Estimated by a model fitted to DFT

Al on Hf's site next to Na on Hf's site in HfZrO4 in Pc (an ordered alloy) was studied in ML-HSE06 (remark: shallow levels aren't counted), where its (-/2-) CTL above the VBM equals 1.36 eV.

A Si_Al-In_Al pair in alpha-alumina was studied in ML-HSE06 (remark: shallow levels aren't counted), where its (+/-) CTL above the VBM equals 6.77 eV.

Within ML-predicted HSE06, Ti on Hf's site next to interstitial H in HfO2 in Pca21 (remark: shallow levels aren't counted) is found to have a (2-/3-) CTL above the VBM of 5.26 eV.

Within ML-estimated HSE06, a Mg_Al-Fe_Al pair in wurtzite aluminum nitride in No. 186 (remark: shallow levels aren't counted) is found to have a (+/0) CTL above the VBM of 0.17 eV.

Within ML-HSE06, a Si_O-Be_Ga pair in monoclinic gallium oxide (remark: shallow levels aren't counted) is found to have a (5+/3+) CTL above the VBM of 1.57 eV.

A C_i-Zn_Zr pair in monoclinic zirconia in No. 14 was studied in surrogate HSE06 (remark: shallow levels aren't counted), where its (2-/3-) CTL above the VBM equals 4.22 eV.

Within estimated HSE06, a Te_O-Cl_O pair in A-type lanthanum oxide (remark: shallow levels aren't counted) is found to have a (5+/3+) CTL above the VBM of 1.03 eV.

Within ML-predicted HSE06, a N_i-Ag_Al pair in B3 aluminum arsenide (remark: shallow levels aren't counted) is found to have a (+/0) CTL above the VBM of 0.19 eV.